Estimated by a model fitted to DFT

Cmcm SrSn(001) on I4₁md NbAs(101) was studied in estimated r2SCAN+rVV10, where its work of separation equals 1.6 J/m².
P6̄2m Pd₂Si(101̄0) on Im3̄m Nb(110) was studied in estimated r2SCAN+rVV10, where its work of separation equals 4 J/m².
Within estimated r2SCAN+rVV10, Cc Cu₂SiSe₃(010) on F4̄3m InSb(110) is found to have a work of separation of 0.6 J/m².
Within estimated r2SCAN+rVV10, P6₃/mmc Lu(0001) on Pnma IrSi(101) is found to have a work of separation of 4.1 J/m².
Within estimated r2SCAN+rVV10, Sc(0001) on LaGaO3(100) (orthorhombic perovskite structure) (remark: this method failed a lab check: a work of adhesion's change between two substrates) is found to have a work of separation of 3.6 J/m².
Within estimated r2SCAN+rVV10, P4/mmm CoPt(001) on Pm3̄m LaAlO₃(100) (remark: this method failed a lab check: work of separation) is found to have a work of separation of 2.5 J/m².
Within estimated r2SCAN+rVV10, P63/mcm Zr5Si3(10-10) on P6222 NbGe2(10-10) is found to have a work of separation of 3.6 J/m².
Within estimated r2SCAN+rVV10, Zn(0001) on LaInO3(001) (orthorhombic perovskite structure) (remark: this method failed a lab check: a work of adhesion's change between two substrates) is found to have a work of separation of 0.9 J/m².
I4/mcm W2B(001) on Fm-3m Rh(110) was studied in estimated r2SCAN+rVV10, where its work of separation equals 5.9 J/m².
Pm3̄m NdZn(110) on I4/m Zr₅Te₄(110) was studied in estimated r2SCAN+rVV10, where its work of separation equals 1.4 J/m².
Within estimated r2SCAN+rVV10, Pm3̄m LaPb₃(110) on Pm3̄m YZn(110) is found to have a work of separation of 2.1 J/m².
F-43m GaSb(110) on F-43m InP(100) was studied in estimated r2SCAN+rVV10, where its work of separation equals 1.1 J/m².
Fm3̄m ErAs(100) on P4₂/mnm GeO₂(100) was studied in estimated r2SCAN+rVV10 (remark: this method failed a lab check: work of separation), where its work of separation equals 0.9 J/m².
Within estimated r2SCAN+rVV10, P6/mmm HfB₂(0001) on R3̄m Bi(011̄2) is found to have a work of separation of 2.9 J/m².
Ca(111) bonded to BaWO₄(001) was studied in estimated r2SCAN+rVV10 (remark: this method failed a lab check: a work of adhesion's change between two substrates), where its work of separation equals 0.9 J/m².
I4/mmm NbPd3(101) on C2/m TaSb2(10-1) was studied in estimated r2SCAN+rVV10, where its work of separation equals 2.7 J/m².
Within estimated r2SCAN+rVV10, Pb(001) bonded to rutile-structured TiO₂(100) (remark: this method failed a lab check: a work of adhesion's change between two substrates) is found to have a work of separation of 0.4 J/m².
Within estimated r2SCAN+rVV10, P21/c XeF4(10-2) on R3m MoS2(0001) is found to have a work of separation of 0.2 J/m².
Im3̄m K(110) on P3̄m1 PtTe₂(0001) was studied in estimated r2SCAN+rVV10, where its work of separation equals 0.9 J/m².
Within estimated r2SCAN+rVV10, Im3̄m Mo(111) on P3̄m1 Sb₂Te(0001) is found to have a work of separation of 2.8 J/m².
Within estimated r2SCAN+rVV10, Y(0001) on B-ended TiB2(0001) (aluminium diboride structure) (remark: this method has passed no lab check, and failed one on pairs that react) is found to have a work of separation of 5.2 J/m².
Within estimated r2SCAN+rVV10, P6₃/mmc AlTi₄N₃(0001) on Pbcn V₂C(110) is found to have a work of separation of 4.5 J/m².
Within estimated r2SCAN+rVV10, Fm3̄m Na₂Te(111) on Fm3̄m MgS(100) is found to have a work of separation of 0.3 J/m².
Be(0001) bonded to Ni₂Si(210) was studied in estimated r2SCAN+rVV10 (remark: this method has passed no lab check, and failed one on pairs that react), where its work of separation equals 3.8 J/m².
F4̄3m LiZnN(110) on P3₂21 SiO₂(011̄1) was studied in estimated r2SCAN+rVV10, where its work of separation equals 2.1 J/m².
Within estimated r2SCAN+rVV10, P6/mmm YB2(10-10) on P42/nmc Nb4O5(201) is found to have a work of separation of 3.1 J/m².
Within estimated r2SCAN+rVV10, I4₁/amd HfSiO₄(100) on P3₁21 Te(101̄0) is found to have a work of separation of 0.3 J/m².
Pnma FeB(210) on Fm-3m Th(100) was studied in estimated r2SCAN+rVV10, where its work of separation equals 3.2 J/m².
Within estimated r2SCAN+rVV10, P4/nmm CuMnAs(001) on P6₃/mmc PtSn(101̄0) is found to have a work of separation of 2.2 J/m².
Within estimated r2SCAN+rVV10, I4₁/amd HfSiO₄(100) on P6₃/mmc InGaO₃(0001) is found to have a work of separation of 1.2 J/m².
Within estimated r2SCAN+rVV10, Zn(0001) on Al-ended V2AlC(0001) (211 MAX structure) (remark: this method has passed no lab check, and failed one on pairs that react) is found to have a work of separation of 1.7 J/m².
R3̄m PdCoO₂(011̄5) on Fm3̄m NaBr(100) was studied in estimated r2SCAN+rVV10 (remark: this method failed a lab check: work of separation), where its work of separation equals 0.7 J/m².